compound & symmetry & system & theory & remark & result \\
\hline
amorphous Ti46Ge37La17 oxide & - & - & ML-r2SCAN+rVV10 & a learned potential made the glass & Young's modulus (Y) 89 GPa \\
NaAsF6 (110) & Fm-3m & from the bulk band edges & ML-hybrid DFT (HSE06) & - & valence band maximum below the vacuum level 11.61 eV \\
Gd8NiSb8Os & P63mc & - & ML-DFT (r2SCAN) & - & plasma frequency 1.34 eV \\
NbSn2 in contact with β-Ga2O3 (100) & - & - & ML-r2SCAN with HSE06 band edges & this method failed a lab check & ΦBn 0.70 eV \\
La4GeTeS2 & P2/m & - & ML-hybrid DFT (HSE06) & - & estimated Eg 0.00 eV \\
Ra3Sc2UO9 (01-12) & P-3m1 & from the bulk band edges & ML-DFT (r2SCAN) & - & valence band maximum below the vacuum level 5.24 eV \\
Na8W3SO16 & Cc & - & ML-hybrid DFT (HSE06) & - & electronic dielectric constant 2.59 \\
Ba2Ca6La3Al6Rh & I4/m & - & ML-DFT (r2SCAN) & - & E_f -0.28 eV/atom \\
TiAl(101) on Si-ended Mo3Si(110) (A15 structure) & - & - & ML-r2SCAN+rVV10 & this method failed a lab check & reversible work per unit area to separate the interface into two free surfaces 3.68 J/m² \\
Fe3Se4 (20-1) & C2/m & - & ML-RPBE & - & carbon adsorption energy calculated with the RPBE functional 3.88 eV \\
LaNi4Ir & F-43m & - & ML-DFT (r2SCAN) & - & bulk modulus B 161 GPa \\
Nb5Si3 in contact with In2AsP (110) & - & - & ML-DFT (r2SCAN) & - & interfacial energy 1.02 J/m² \\